Values estimated by a neural network (not calculations).

Calculations on tetragonal ZrPtO4 (I4_1md, no. 109) with ML-r2SCAN yield a reflectance below the gap of 0.201.

With ML-r2SCAN, we obtain for Mg5ZrTi2Cu2Au (P4/mmm) a wavelength (dip in reflectance) of 453 nm.

With ML-r2SCAN, we obtain for hexagonal zirconium monoxide (ZrO) (P6_3/m, no. 176) a reflectance (650 nm) of 42.9 %.

With ML-r2SCAN with HSE06 band edges, we obtain for N incorporated on the O sublattice (N_{O}) in monoclinic BaIn2(P2O7)2 (C2/c, no. 15) (remark: further charges may be stable) a transition level below conduction band (+1/0) of 5.37 eV.